Machine-learning estimates, not calculations

| crystal | space group | case | method | result |
|---|---|---|---|---|
| bixbyite In2O3 | Ia-3 | S on O's site next to Zn on In's site | ML-hybrid DFT (HSE06) | binding energy of the complex (positive = bound) for Fermi energy at mid-gap 1.95 eV |
| orthorhombic Si2N2O | Cmc21, #36 | Ti diffusing interstitially, neutral | estimated DFT (r2SCAN) | migration barrier 0.74 eV |